TaZr2MgN4 (space group P2/m)
functional: ML-DFT-r2SCAN
elastic constant (C44): 180 GPa

SnPrLi (space group P6_3mc)
functional: ML-DFT-r2SCAN
elastic constant (C44): 47 GPa

Li2HfFe9AgS8 (space group Cmc21)
functional: ML-DFT-r2SCAN
elastic constant (C44): 23 GPa

Be2CuP2N5 (space group C222_1)
functional: ML-DFT-r2SCAN
elastic constant (C44): 145 GPa